Surrogate-model predictions

alpha-quartz SiO2 [P3221], Na_i defect and the Mg-on-Si substitution side by side by surrogate HSE06 (remark: shallow levels aren't counted) → location of ε(0/-1) above the valence band edge 2.1 eV
4H-SiC, Cl_C-S_C complex by ML-HSE06 (remark: shallow levels aren't counted) → +4/+3 thermodynamic level (from VBM) 1.08 eV
monoclinic HfO2 [P21/c], K on Hf's site next to interstitial Na by ML-HSE06 (remark: shallow levels aren't counted) → position of the +2/+1 level above the VBM 0.72 eV
bulk hexagonal BN, nearest-neighbor pair of a copper interstitial and a manganese atom occupying a boron site by ML-estimated HSE06 (remark: shallow levels aren't counted) → position of the +1/0 level above the VBM 2.3 eV
diamond cubic Si [Fd-3m], Al on Si's site next to interstitial vanadium (V, which isn't a vacancy) by ML-HSE06 (remark: shallow levels aren't counted) → transition level above valence band (+2/+1) 0.02 eV
wurtzite GaN [P63mc], interstitial F next to interstitial Li by ML-HSE06 (remark: shallow levels aren't counted) → ε(+2/0) above the valence band maximum 0.28 eV
molybdenite (MoS2) [P63/mmc], Mn on Mo's site next to a vacancy of Mo by ML-HSE06 (remark: shallow levels aren't counted) → thermodynamic -2/-3 level above the valence band 1.43 eV
Hf0.5Zr0.5O2 in hafnia's polar orthorhombic form, with Hf and Zr in alternate (001) planes, single Li atom replacing Zr next to a single Si atom replacing Hf by ML-predicted HSE06 (remark: shallow levels aren't counted) → +1/0 thermodynamic level (from VBM) 0.9 eV
α-Al2O3, Ca at a site normally held by Al and P on the O sublattice on neighbouring sites by ML-HSE06 (remark: shallow levels aren't counted) → position of the 0/-1 level above the VBM 3.55 eV
monoclinic ZrO2, 1NN complex of F occupying one O site with a single P atom replacing O by ML-HSE06 (remark: shallow levels aren't counted) → 0/-1 ionization level above the VBM 5.2 eV